AlPdPu (Amm2, no. 38), (011) facet
functional: ML-r2SCAN
vacuum work function: 3.01 eV